These calculated values have been blurred a little, so none is exact

Task: estimate the approximate r²SCAN result for beryllium-vacancy-assisted migration of beryllium-site scandium in wurtzite beryllium oxide (P63mc) (1- charge state).
Answer: barrier to migration along the (0 0 1) plane 2.62 eV

Task: estimate the approximate HSE result for potassium diffusing interstitially in GaP (gallium phosphide) (1+ charge state).
Answer: 3D migration barrier 1.49 eV

Q: What does approximate r²SCAN give for cobalt diffusing interstitially in rutile tin dioxide (P42/mnm) (3+ charge state) (remark: At the highest saddle the closed shell isn't the lowest electronic state; If the spin changes on the way, to 2 unpaired electrons, the barrier in r2SCAN could be as low as 1.11 eV; If the spin changes on the way, to 2 unpaired electrons, the barrier in HSE06 could be as low as 0.92 eV; If the spin changes on the way, to 4 unpaired electrons, the barrier in r2SCAN in the smaller cell could be as low as 1.18 eV)?
A: The barrier to migration in the [0 0 1] direction is 2.66 eV.

Q: What does approximate r²SCAN give for zirconium diffusing interstitially in zinc-blende boron nitride (F-43m) (2+ charge state)?
A: The 3D migration barrier is 4.01 eV.

Q: What does approximate HSE give for Cr migration by the interstitial mechanism in BAs (F-43m) (zinc-blende, charge +1, unpaired electrons: 5)?
A: The 3D migration barrier is 2.1 eV.

Task: estimate the approximate r²SCAN result for Mn migration by the interstitial mechanism in GaSb (F-43m) (zinc-blende, charge +1, unpaired electrons: 4).
Answer: 3D migration barrier 0.1 eV

Q: What does approximate HSE give for gold diffusing interstitially in anatase titanium dioxide (I41/amd) (1+ charge state)?
A: The 3D migration barrier is 1.24 eV.

Q: What does approximate r²SCAN give for C migration by the interstitial mechanism in In2O3 (Ia-3) (bixbyite, charge +4)?
A: The 3D migration barrier is 2.39 eV.

Task: estimate the approximate HSE result for hydrogen diffusing interstitially in orthorhombic disilicon dinitride oxide (Cmc21) (1- charge state).
Answer: barrier to migration in the [0 1 0] direction 1.42 eV

Q: What does approximate r²SCAN give for arsenic diffusing interstitially in MgO (magnesium oxide) (1- charge state)?
A: The 3D migration barrier is 1.22 eV.

Task: estimate the approximate r²SCAN result for bromine diffusing interstitially in bulk 2H-tungsten diselenide (P63/mmc) (1- charge state) (remark: r2SCAN's barrier changed by -0.36 eV from the smaller supercell to the larger, so it may not be converged in the cell's size).
Answer: barrier to migration along the (0 0 1) plane 1.82 eV

Q: What does approximate HSE give for bromine diffusing interstitially in α-quartz germanium dioxide (P3121) (1- charge state)?
A: The barrier to migration in the [0 0 1] direction is 0.08 eV.

Q: What does approximate r²SCAN give for indium-vacancy-assisted migration of indium-site iron in InP (indium phosphide) (3- charge state, unpaired electrons: 5)?
A: The 3D migration barrier is 1.59 eV.

Task: estimate the approximate r²SCAN result for calcium-vacancy-assisted migration of calcium-site silicon in fluorite-type calcium fluoride (Fm-3m) (neutral charge state).
Answer: 3D migration barrier 1.67 eV

Q: What does approximate r²SCAN give for sodium diffusing interstitially in bixbyite scandium oxide (Ia-3) (1+ charge state)?
A: The 3D migration barrier is 1.66 eV.